Estimates for ideal, clean interfaces

According to ML-estimated r²SCAN+rVV10, Pm-3m CsBr(110) on Pbam Ca2SnO4(010) has a work of separation of 0.88 J/m².
According to ML-estimated r²SCAN+rVV10, CaMoO4(001) (I4_1/a)/Rb2SnCl6(100) (Fm-3m) has a work of separation of 0.27 J/m².
According to ML-estimated r²SCAN+rVV10, Be(10-11) (P6_3/mmc)/MgPd(110) (Pm-3m) has a work of separation of 2.89 J/m².
At the ML-estimated r²SCAN+rVV10 level, BaWO4(101) (I4_1/a)/KrF2(101) (I4/mmm) shows a work of separation of 0.25 J/m².
According to ML-estimated r²SCAN+rVV10, Os(10-11) (P6_3/mmc)/ZrNi3(10-10) (P6_3/mmc) has a work of separation of 5.43 J/m².
At the ML-estimated r²SCAN+rVV10 level, SrHg(110) (Pm-3m)/SrSnO3(010) (Pnma) (remark: this method failed a lab check: work of separation) shows a work of separation of 2.16 J/m².
At the ML-estimated r²SCAN+rVV10 level, In6S7(001) (P2_1/m)/GeO2(10-11) (P3_121) shows a work of separation of 0.89 J/m².
At the ML-estimated r²SCAN+rVV10 level, NiSi2(110) (Fm-3m)/NdCd(111) (Pm-3m) shows a work of separation of 2.42 J/m².
According to ML-estimated r²SCAN+rVV10, Cmcm VB(010) on Fm-3m YPo(100) has a work of separation of 1.97 J/m².
According to ML-estimated r²SCAN+rVV10, Pm-3n Nb3Ge(100) on P6/mmm TaB2(0001) has a work of separation of 4.77 J/m².
At the ML-estimated r²SCAN+rVV10 level, Sr(111) on La2SiO5(−101) (X1 oxyorthosilicate structure) (remark: this method failed a lab check: a work of adhesion's change between two substrates) shows a work of separation of 0.75 J/m².
According to ML-estimated r²SCAN+rVV10, BaMoO3(110) (Pm-3m)/VH2(110) (Fm-3m) has a work of separation of 2.39 J/m².
According to ML-estimated r²SCAN+rVV10, Ir3Si(001) (I4/mcm)/BaO2(110) (I4/mmm) (remark: this method failed a lab check: work of separation) has a work of separation of 1.13 J/m².
According to ML-estimated r²SCAN+rVV10, ScB2(11-20) (P6/mmm)/Ba3GeO(010) (Pnma) (remark: this method failed a lab check: work of separation) has a work of separation of 1.38 J/m².
According to ML-estimated r²SCAN+rVV10, Sc3InN(111) (Pm-3m)/Nb(100) (Im-3m) has a work of separation of 2.95 J/m².
At the ML-estimated r²SCAN+rVV10 level, Pm-3n Cr3Si(111) on Fm-3m KBr(100) (remark: this method failed a lab check: work of separation) shows a work of separation of 0.61 J/m².
According to ML-estimated r²SCAN+rVV10, TaN(10-10) (P-62m)/NiGe(011) (Pnma) has a work of separation of 3.19 J/m².
According to ML-estimated r²SCAN+rVV10, MgPd(100) (Pm-3m)/Hf2S(0001) (P6_3/mmc) has a work of separation of 4.21 J/m².
At the ML-estimated r²SCAN+rVV10 level, Fm-3m PtIn2(110) on I-42d CuAlS2(110) (remark: this method failed a lab check: work of separation) shows a work of separation of 0.81 J/m².
According to ML-estimated r²SCAN+rVV10, MgTi2O5(110) (Cmcm)/CaWO4(001) (I4_1/a) has a work of separation of 0.97 J/m².
According to ML-estimated r²SCAN+rVV10, FeB-type TiB(101) with a CuZn(110) overlayer (remark: this method has passed no lab check, and failed one on pairs that react) has a work of separation of 3.02 J/m².
According to ML-estimated r²SCAN+rVV10, Fm-3m PbSe(110) on C2/m BaBiO3(010) has a work of separation of 0.76 J/m².
At the ML-estimated r²SCAN+rVV10 level, C49-type HfSi2(111) with a TiAl(101) overlayer (remark: this method has passed no lab check, and failed one on pairs that react) shows a work of separation of 3.2 J/m².
According to ML-estimated r²SCAN+rVV10, R-3m RbHoS2(0001) on R3m InSe(0001) has a work of separation of 0.21 J/m².
At the ML-estimated r²SCAN+rVV10 level, CrO2(110) (P4_2/mnm)/Sb(0001) (R-3m) shows a work of separation of 1.02 J/m².
At the ML-estimated r²SCAN+rVV10 level, I4/mmm Pt2Si(101) on P-3m1 Ti2O(10-10) shows a work of separation of 4.38 J/m².
At the ML-estimated r²SCAN+rVV10 level, BaZnO2(10-10) (P3_121)/BaZnOS(110) (Cmcm) shows a work of separation of 1.93 J/m².
At the ML-estimated r²SCAN+rVV10 level, CoPt(100) (P4/mmm)/Pd7Se2(001) (P2_1/c) shows a work of separation of 3.31 J/m².
At the ML-estimated r²SCAN+rVV10 level, B13C2(0001) (R-3m)/MoTe2(0001) (P6_3/mmc) (remark: this method failed a lab check: work of separation) shows a work of separation of 1.06 J/m².
According to ML-estimated r²SCAN+rVV10, C2/m Nb2Se(001) on Cmc21 Y3GaO6(110) (remark: this method failed a lab check: work of separation) has a work of separation of 1.13 J/m².
At the ML-estimated r²SCAN+rVV10 level, P4/mmm Sr2Nb5O9(001) on P21/c Bi2O3(010) (remark: this method failed a lab check: work of separation) shows a work of separation of 0.79 J/m².
At the ML-estimated r²SCAN+rVV10 level, I4/mcm W2B(101) on Pnma PtSi(011) shows a work of separation of 4.11 J/m².